Estimates, from a fitted model

For each compound: ML-estimated average atomic volume [Å³]; ML-estimated formation enthalpy [eV atom⁻¹]; ML-estimated Debye characteristic temperature [K]
CaSb2Pt: 24.3 -0.80 225
Mo3H9Cl3F4O4: 12.98 -1.3 241
TiCr2Cl: 15.24 -0.54 391
Li5H3SBrN: 13.60 -1.0 355
GeRbSbSe4: 30.6 -0.59 155
BeH4I3N2F3: 18.02 -1.0 167
Fe4SnP10: 14.04 -0.41 644
CoO3Sc: 9.44 -2.6 616